Machine-learning estimates, not calculations

4H-SiC (space group P63mc), Be on Si's site next to Sb on C's site / ML-estimated HSE06 hybrid DFT / pair binding energy ((Be$_{\mathrm{Si}}$–Sb$_{\mathrm{C}}$)$^{+}$ formed from Be$_{\mathrm{Si}}^{0}$ + Sb$_{\mathrm{C}}^{+}$, positive means attraction): 2.77 eV
beta-gallium oxide (space group C2/m), Ti$_{\mathrm{Ga}}$-Cu$_{\mathrm{i}}$ / ML-predicted HSE06 hybrid DFT / pair binding energy (Fermi level in the middle of the gap, positive means attraction): -0.27 eV